# Surrogate-model predictions

ZrRuP2 in Cmcm, no. 63; ML-r2SCAN; VLT (10 nm film) 23.1 %
HfSi6Mo5O29 in Pbam, no. 55; ML-r2SCAN+rVV10; C13 25 GPa